Rough figures, taken from calculations and perturbed at random.

In this work, the segregation energy from bulk InP for B replacing Ga or In at the interface of In0.5Ga0.5As grown on InP(001) (1.43×10¹⁴ cm⁻²) at the approximate r2SCAN meta-GGA level is about -0.12 eV.
Turning to a (10-13) grain boundary in ruthenium with oxygen atoms filling interstices 1 and 2 and replacing the host atom at the crowded site, the approximate r2SCAN meta-GGA segregation energy per defect amounts to -1.21 eV.
Approximate HSE06 hybrid DFT | a La–La defect pair (La_Hf–La_Hf) in HfSiO4 (No. 141) | binding energy Eb (neutral defects, > 0 is attractive) | 0.3 eV
According to approximate r²SCAN+rVV10 with HSE06 band edges, the conduction band offset of HfO2 with respect to RuAs2 for a HfO2(111) [Fm-3m]/RuAs2(010) [Pnnm] stack equals about 2.29 eV.
The short answer is that the approximate PBE0 binding energy Eb (Zr_Y[+] + V_Y[0] → (Zr_Y–V_Y)[+], > 0 is attractive) for a Zr–vacancy defect pair (Zr_Y–V_Y) in cubic Y2O3 (remark: the host may rearrange around Zr_Y–v_Y(+1)) is about 0.6 eV.
In the approximate r2SCAN meta-GGA description of a Ti–vacancy defect pair (Ti_Zr–V_O) in monoclinic ZrO2, the lowest energy found at a separation of 3.61 Å relative to the nearest-neighbor pair (charge state +2) is 0.4 eV.
For C in place of N at the interface of Al0.25Ga0.75N on GaN(0001) (2.85×10¹⁴ per cm²), the approximate HSE06 hybrid DFT segregation energy from bulk GaN is about -0.03 eV.
Property: conduction band offset of β-AlGaO3 with respect to β-Al0.75Ga1.25O3; system: β-Al0.75Ga1.25O3/β-AlGaO3, pseudomorphic on β-Al0.75Ga1.25O3(010); approximate dielectric-dependent hybrid with spin–orbit coupling value: 0.4 eV.
Question: For a Σ11(332) Mo GB with O inserted interstitially at position 2, what is the segregation energy per defect in approximate r2SCAN meta-GGA? Answer: about -2.7 eV.
The approximate HSE06 with spin–orbit coupling prediction for the conduction band offset of GaAs0.3125P0.6875 with respect to AlAs0.0625P0.9375 of AlAs0.0625P0.9375/GaAs0.3125P0.6875, pseudomorphic on GaAs0.3125P0.6875(001) is about 0.8 eV.
Question: For Cu alloyed with Ba (T = 650 K), what is the E_seg at the most stable site in approximate r2SCAN meta-GGA? Answer: -2.9 eV.
